Approximate values from a learned model for known or invented materials (not simulated directly).

film of CaGe on AlP(110) by ML-r2SCAN with HSE06 band edges (remark: this method failed a lab check) -> electron injection barrier 0.56 eV
PbTiO3 (space group P4mm), Cl on O's site, in the growth that favours it most by ML-r2SCAN with HSE06 band edges (remark: further charges may be stable) -> formation energy with the Fermi level at midgap 1.45 eV
amorphous magnesium gallium niobium oxide (Mg₀.₅₈Ga₀.₃₈Nb₀.₀₄O₁.₂₅) by ML-r2SCAN+rVV10 (remark: a learned potential made the glass) -> elastic modulus (E) 119 GPa
CdSe(1 1 0) surface (space group F4̄3m, cubic) by ML-r2SCAN+rVV10 -> ionization potential 5.95 eV
Bi (space group R3̄m, rhombohedral), isolated Co solute atom by ML-r2SCAN+rVV10 -> impurity solution energy relative to its pure element 2.28 eV
amorphous Si77Mg23 oxynitride with 20% N by ML-r2SCAN (remark: a learned potential made the glass) -> predicted band gap including tail states 3.68 eV
tetragonal InGaAs₂(100) [zincblende (110)] contacted by hexagonal Cr₂AlC(0001) by ML-r2SCAN+rVV10 with HSE06 band edges (remark: this method failed a lab check) -> electron injection barrier -0.18 eV
Si16H20MnO10 (space group P-1) by ML-r2SCAN+rVV10 -> electron effective mass m* 4.4 m_0
Cm AlGa3N4(010) [wurtzite (11-20)] on P-4m2 InGaP2(100) [zincblende (110)], fit 3 by ML-r2SCAN+rVV10 with HSE06 band edges -> hole barrier from AlGa₃N₄ into InGaP₂ -1.39 eV
amorphous aluminum tantalum yttrium oxide (Al₀.₅Ta₀.₂₈Y₀.₂₂O₁.₇₈) by ML-r2SCAN (remark: a learned potential made the glass) -> energy of formation -3.22 eV atom⁻¹
BaNi2AsP (space group I4mm), (100) surface by ML-r2SCAN -> γ_surf 0.79 J/m²
InHf₂P (space group R3̄m, rhombohedral) by ML-r2SCAN -> modulus of rigidity (G) 56 GPa
maleevite (BaSi₂B₂O₈) by ML-r2SCAN -> effective hole mass 12.0 m_0
a-Si-Al-Mg-O (cation ratio Si:Al:Mg = 80:17:3) by ML-HSE06 (remark: a learned potential made the glass) -> predicted band gap including tail states 6.05 eV
amorphous aluminum barium silicon oxide (Al₀.₆₅Ba₀.₂₆Si₀.₀₉O₁.₄₁₅) by ML-r2SCAN (remark: a learned potential made the glass) -> predicted band gap including tail states 3.95 eV
ZnSi(BO3)2 (space group R-3), interstitial O by ML-HSE06 (remark: further charges may be stable) -> (0/-) level relative to the valence band maximum 3.47 eV